# Learned estimates of DFT results for materials that may not exist

La3HfN4 (lanthanum hafnium nitride) (space group R-3m, #166) by ML-DFT-r2SCAN => formation energy -1.61 eV atom⁻¹